Machine-learning estimates, not calculations

crystal  symmetry  system  functional  result
monoclinic HfO2  -  B_Hf substitutional defect immediately neighbouring a vacancy left by a missing O atom  ML-predicted HSE06  binding energy, neutral complex from neutral partners 4.14 eV
α-Al2O3  -  substitutional Sn on the Al sublattice beside substitutional As on the Al sublattice  surrogate HSE06  charge-neutral pair binding energy 0.58 eV
m-ZrO2  -  first-neighbour pair formed by Y on the Zr sublattice and one Ni atom in place of a host Zr atom  ML-predicted HSE06  binding energy (positive if they attract) (between neutral defects) 0.87 eV
diamond cubic Si  Fd-3m  nearest-neighbor pair of a Cr_i interstitial and a Co atom at an interstitial site  surrogate HSE06  binding energy, neutral complex from neutral partners 0.58 eV
4H-SiC  P63mc  Bi on Si's site next to interstitial H  ML-estimated HSE06  equilibrium binding energy at the conduction band's bottom -0.08 eV